Surrogate-model predictions

ML-predicted hybrid DFT (HSE06) gives a chlorine–carbon defect pair (Cl(C)–C(i)) in diamond (C) a pair binding energy (> 0 is attractive) for Cl(C)^1+ + C(i)^0 -> (Cl(C)-C(i))^1+ of 5.91 eV. ML-estimated hybrid DFT (HSE06) gives Ag on La's site next to Li on La's site in hexagonal La2O3 (space group P-3m1) a pair binding energy (> 0 is attractive) for Ag(La)^0 + Li(La)^0 -> (Ag(La)-Li(La))^0 of 1.05 eV. ML-hybrid DFT (HSE06) gives a beryllium–nitrogen defect pair (Be(Hf)–N(O)) in ferroelectric orthorhombic HfO2 (remark: shallow levels aren't counted) a (2-/3-) level relative to the valence band maximum of 2.76 eV. surrogate hybrid DFT (HSE06) gives a potassium–antimony defect pair (K(Ga)–Sb(Ga)) in GaN a pair binding energy (> 0 is attractive) for K(Ga)^1- + Sb(Ga)^2+ -> (K(Ga)-Sb(Ga))^1+ of 1.11 eV. ML-predicted hybrid DFT (HSE06) gives a niobium–beryllium defect pair (Nb(Zr)–Be(i)) in monoclinic ZrO2 a pair binding energy (> 0 is attractive) for Nb(Zr)^1- + Be(i)^2+ -> (Nb(Zr)-Be(i))^1+ of 0.95 eV. ML-predicted hybrid DFT (HSE06) predicts that Fe on Zr's site next to Sc on Hf's site in HfZrO4 (space group Pc) (an ordered alloy) has a pair binding energy (> 0 is attractive) for Fe(Zr)^0 + Sc(Hf)^1- -> (Fe(Zr)-Sc(Hf))^1- of 0.14 eV. ML-hybrid DFT (HSE06) gives a fluorine–manganese defect pair (F(i)–Mn(i)) in c-In2O3 (remark: shallow levels aren't counted) a (3+/2+) level relative to the valence band maximum of 0.73 eV. ML-hybrid DFT (HSE06) gives Mg on Ge's site next to Sb on Ge's site in diamond-cubic Ge (space group Fd-3m) a pair binding energy (> 0 is attractive) for Mg(Ge)^2- + Sb(Ge)^1+ -> (Mg(Ge)-Sb(Ge))^1- of 0.81 eV. ML-predicted hybrid DFT (HSE06) predicts that C on Ca's site next to Sc on Ca's site in CaF2 (space group Fm-3m) has a pair binding energy (> 0 is attractive) for C(Ca)^3- + Sc(Ca)^1+ -> (C(Ca)-Sc(Ca))^2- of 1.93 eV. ML-DFT (r2SCAN) gives H(i) migration in rutile SnO2 (q = -1) a migration barrier of 0.72 eV. surrogate hybrid DFT (HSE06) gives Mo on Hf's site next to Si on Hf's site in HfSiO4 (space group I41/amd) a pair binding energy (> 0 is attractive) for Fermi level at the valence band maximum of -0.8 eV. ML-estimated hybrid DFT (HSE06) predicts that a lanthanum–vacancy defect pair (La(Si)–V(Zr)) in zircon (ZrSiO4) has a pair binding energy (> 0 is attractive) for La(Si)^1- + V(Zr)^2- -> (La(Si)-V(Zr))^3- of 1.6 eV.